Learned estimates of DFT results for materials that may not exist (not simulated directly).

| compound | space group | theory | conduction-band effective mass [m_0] |
|---|---|---|---|
| Ba3Ga2SnBr14 | C2/m | ML-r2SCAN+rVV10 | 1.33 |
| CaC6O2N6H8 | C2/m | ML-r2SCAN+rVV10 | 2.34 |